Estimates for ideal, clean interfaces

estimated r2SCAN+rVV10 run on tetragonal Fe2B (001) on top of t-HfO2 (001) (remark: this method failed a lab check: work of separation) finished: ideal work of separation = 1.92 J m⁻²